Estimated by a model fitted to DFT

Compound, Theory, Remark, Work of separation [J/m²]
Re (0001)/SnO₂ (100) stack, surrogate r²SCAN+rVV10, this method failed a lab check: a work of adhesion's change between two substrates, 2.92
film of P4/mbm Nb₃B₂ (110) on Pa3̄ MgSe₂ (110), surrogate r²SCAN+rVV10, this method failed a lab check: work of separation, 3.48